Crystal  Space group  Case  Theory  Remark  Result
amorphous Ta77La18Si5 oxynitride with 36% N  -  -  ML-r²SCAN+rVV10  a learned potential made the glass  density 8.02 g/cm³
Mg2Zn2SeSO2  No. 9  Li(Mg) center, at the defect's most favorable μ limit  ML-r²SCAN with HSE06 band edges  further charges may be stable  formation energy with Fermi level in mid gap 0.42 eV
amorphous Al oxynitride with 13% N  -  -  ML-r²SCAN+rVV10  a learned potential made the glass  Young's modulus 173 GPa
Sc3In2CoCu6O12  No. 12  -  ML-DFT-r2SCAN  -  mean linear thermal expansion at 300 K 4.9 ppm/K
Fe(ClO3)3(10-10) surface  No. 173  from the bulk band edges  ML-DFT-r2SCAN  -  ionization energy 8.93 eV
BaGa4O7  Pmn21  -  ML-DFT-r2SCAN  without LO-TO splitting  top optical phonon 816 cm-1
ZrAl3 on top of AlGaN2(0001)  -  -  ML-r²SCAN with HSE06 band edges  this method failed a lab check  electron barrier 1.26 eV
Im-3m Na(100) on Pmc21 AlInN2(100) [wurtzite (11-20)]  -  -  ML-r²SCAN+rVV10  this method failed a lab check  work of separation 1.21 J/m²
amorphous Al0.5P0.5O1.22N0.52 on monolayer MoS2  -  -  ML-r²SCAN with hybrid band edges  a learned potential made the glass; this method failed a lab check  electron barrier 2.55 eV
LiZn2(OH)2F3  No. 156  -  ML-r²SCAN+rVV10  -  energy of formation -2.06 eV/atom
CsCu2Cl3(010) surface  No. 63  from the bulk band edges  ML-r²SCAN+rVV10  -  ionization energy 4.46 eV
K2Ag2HgCl6  C2/m  -  ML-r²SCAN+rVV10  -  estimated band gap 2.05 eV
amorphous Ga23Sb4Ge4S69  -  -  an ML model of a learned potential  -  density 2.98 g/cm³
β-In0.25Lu1.75O3/β-Al1.25Ga0.75O3 on β-Al1.25In0.25Ga0.5O3(001)  -  -  an ML model of a dielectric-dependent hybrid+SOC  this method failed a lab check  electron barrier from the first layer into the second 0.16 eV
CaRu4P3  No. 123  -  ML-r²SCAN, quasi-harmonic to first order  -  mean linear thermal expansion at 300 K by r2SCAN 8.6 10⁻⁶/K
ErPt2 on GaN(000-1)  -  -  ML-DFT-r2SCAN  -  interface energy 1.08 J/m²
B2 barium telluride(110) surface  -  from the bulk band edges  ML-r²SCAN+rVV10  -  ionization energy 3.93 eV
LiSrVO4 (lithium strontium vanadate)  No. 82  (103) face, from the bulk band edges  ML-DFT-r2SCAN  -  ionization energy 7.37 eV
SrGd2O4(100) (Pnma) grown on Si(111) (Fd-3m)  -  -  ML-r²SCAN+rVV10 with HSE06 band edges  4f levels left out  valence offset (film less substrate) -2.36 eV
Cs2PbF4  Pmmn  -  ML-DFT-r2SCAN  -  bulk modulus 24.7 GPa
amorphous Si75Al25 oxynitride with 10% N  -  -  ML-r²SCAN with HSE06's shift  a learned potential made the glass; this method failed a lab check  estimated Tauc gap 6.27 eV
Na2Se  Fm-3m  interstitial La  ML-DFT-HSE06  further charges may be stable  transition level above valence band (+1/0) 2.94 eV
Tb2Se3 (terbium(III) selenide)  No. 14  -  ML-DFT-r2SCAN  -  static permittivity 19.2
Mn2InC  P63/mmc  -  ML-DFT-PBEsol  -  shear modulus 88 GPa